crystal & method & remark & density [g/cm³] \\
\hline
a-Si31S69 & ML-r2SCAN+rVV10 & a learned potential made the glass & 2.0 \\
amorphous 57.5Al2O3–29.9GeO2–12.6ZrO2 (mol%) & ML-r2SCAN+rVV10 & a learned potential made the glass & 3.7 \\
a-Ni47B53 & ML-r²SCAN & a learned potential made the glass & 6.9 \\
amorphous Al9Sb13Te78 & ML-r2SCAN+rVV10 & a learned potential made the glass & 5.6 \\
a-Hf0.71La0.29O1.215N0.427 & ML-r2SCAN+rVV10 & a learned potential made the glass & 8.6 \\
amorphous Si38Al34B28 oxide & ML-r2SCAN+rVV10 & a learned potential made the glass & 2.3 \\
amorphous Ni75B25 alloy & ML-r²SCAN & a learned potential made the glass & 8.3 \\
amorphous 40Al2O3–33Ta2O5–27Y2O3 (mol%) & ML-r2SCAN+rVV10 & a learned potential made the glass & 5.8 \\